# Output of a DFT surrogate for real and hypothetical materials (not calculations)

BaO9Si3Sn [P-6c2] was studied in ML-DFT (r2SCAN), where its shear modulus equals 55 GPa.
Te3W2 [P-31c] was studied in ML-DFT (r2SCAN), where its shear modulus equals 23.4 GPa.
Within ML-r2SCAN+rVV10, C7H7ClN2 [P-1] is found to have a shear modulus of 5.2 GPa.
Within ML-DFT (r2SCAN), La2Rh2In [Cmce] is found to have a shear modulus of 17.8 GPa.
ZrPtAl [P-62m] was studied in ML-r2SCAN+rVV10, where its shear modulus equals 67 GPa.
Cr4CoIr [F-43m] was studied in ML-DFT (r2SCAN), where its shear modulus equals 143 GPa.
Sc3Zn3N [Fd-3m] was studied in ML-r2SCAN+rVV10, where its shear modulus equals 84 GPa.
Within ML-DFT (r2SCAN), BeCo3Si4 [Immm] is found to have a shear modulus of 99 GPa.